| crystal | space group | system | method | result |
|---|---|---|---|---|
| HfAlCu3I6Br4 | P-42c | - | ML-r²SCAN | ion-clamped dielectric constant (r²SCAN) 3.9 |
| GdBi2O4At | P4/mmm | (103) surface plane | ML-r²SCAN | surface energy γ 0.5 J/m² |
| Sr3GeO5 | I4/mcm | - | ML-r2SCAN0 | ΔEf -2.8 eV atom⁻¹ |
| CaPdF4 | I4/mcm | - | ML-HSE | predicted Eg 3.6 eV |